Q: What does ML-r2SCAN+rVV10 give for non-crystalline Al-N-C (21 at.% N and 17 at.% C, balance Al, 2.342 g/cc) (remark: a learned potential made the glass)?
A: The E_form is -0.39 eV atom⁻¹.